Machine-learning estimates, not calculations

2H-MoS2 in P63/mmc, Ba on Mo's site next to interstitial Li | surrogate HSE06 hybrid DFT (remark: shallow levels aren't counted) | transition level above valence band (+1/0): 0.16 eV
β-Ga₂O₃, Nb_Ga-Fe_Ga associate | estimated HSE06 hybrid DFT | binding energy (positive if they attract) (Fe_Ga(-1) + Nb_Ga(0) → Fe_Ga–Nb_Ga(-1)): 0.16 eV
monoclinic HfO₂ in P2₁/c, Cuᵢ-F_O associate | ML-estimated HSE06 hybrid DFT | binding energy (positive if they attract) (Fermi level at mid-gap): -0.09 eV
alpha-Al2O3 in R-3c, Ta on Al's site next to interstitial O | ML-predicted HSE06 hybrid DFT | binding energy (positive if they attract) (Ta_Al(-2) + O_i(-2) → Ta_Al–O_i(-4)): 0.07 eV
low quartz (SiO₂), Cᵢ-Hf_Si associate | surrogate HSE06 hybrid DFT | binding energy (positive if they attract) (Hf_Si(0) + C_i(-2) → Hf_Si–C_i(-2)): 1.37 eV
GaSb, Naᵢ-Ga_Sb associate | estimated HSE06 hybrid DFT | binding energy (positive if they attract) (Fermi level at the valence band's top): 0.36 eV
argutite (GeO₂), Ta_Ge-N_O associate | ML-predicted HSE06 hybrid DFT (remark: shallow levels aren't counted) | transition level above valence band (+1/0): 1.43 eV
MgO, migration of the Fe_Mg–V_Mg pair, -2 charge state | surrogate r2SCAN meta-GGA | migration barrier: 1.97 eV
CdTe in F-43m, Br migration by the interstitial mechanism, zinc-blende, charge +1 | ML-predicted r2SCAN meta-GGA | migration barrier: 0.56 eV
cubic Sc2O3 in Ia-3, F on O's site next to Hf on Sc's site | ML-predicted HSE06 hybrid DFT (remark: shallow levels aren't counted) | transition level above valence band (-1/-2): 5.48 eV
ZnTe, Ta hopping between interstitial positions, +1 charge state | estimated HSE06 hybrid DFT | migration barrier: 1.3 eV
SiC in P63mc, O migration by the vacancy mechanism, 4H, on C's site, paired with a vacancy of C, charge -2 | surrogate r2SCAN meta-GGA | migration barrier: 3.72 eV
GaP, Kᵢ-Te_P associate | ML-predicted HSE06 hybrid DFT (remark: shallow levels aren't counted) | transition level below conduction band (+2/0): 0.06 eV
bixbyite In2O3 in Ia-3, Ge on In's site next to interstitial Be | surrogate HSE06 hybrid DFT (remark: shallow levels aren't counted) | transition level above valence band (+3/+1): 2.51 eV
zinc-blende GaAs in F-43m, C on As's site next to F on As's site | ML-predicted HSE06 hybrid DFT | binding energy (positive if they attract) (C_As(-1) + F_As(+2) → C_As–F_As(+1)): 0.63 eV
h-BN, Ti_B-Si_B associate | ML-HSE06 hybrid DFT (remark: shallow levels aren't counted) | transition level above valence band (-1/-2): 5.33 eV
AlN, migration of the Cl_N–V_N pair, -1 charge state | ML-estimated r2SCAN meta-GGA | migration barrier: 5.02 eV
beta-Si₃N₄ in P6₃/m, Zr_Si-B_Si associate | ML-estimated HSE06 hybrid DFT | binding energy (positive if they attract) (Fermi level at the valence band's top): 0.45 eV
orthorhombic Si₂N₂O in Cmc2₁, F hopping between interstitial positions, +1 charge state | ML-predicted r2SCAN meta-GGA | migration barrier: 1.27 eV
monoclinic ZrO₂ in P2₁/c, Mnᵢ-Si_Zr associate | ML-predicted HSE06 hybrid DFT | binding energy (positive if they attract) (between neutral defects): 1.05 eV
Si, Crᵢ-Clᵢ associate | ML-predicted HSE06 hybrid DFT | binding energy (positive if they attract) (Cl_i(0) + Cr_i(+1) → Cl_i–Cr_i(+1)): 0.93 eV
InP, W hopping between interstitial positions, +1 charge state | ML-predicted HSE06 hybrid DFT | migration barrier: 1.17 eV
rhombohedral perovskite LaAlO₃, Sb_Al-I_O associate | ML-estimated HSE06 hybrid DFT | binding energy (positive if they attract) (I_O(+1) + Sb_Al(+2) → I_O–Sb_Al(+3)): -0.24 eV
ZnO, Y_Zn-Ge_Zn associate | estimated HSE06 hybrid DFT | binding energy (positive if they attract) (Ge_Zn(+2) + Y_Zn(+1) → Ge_Zn–Y_Zn(+3)): -0.82 eV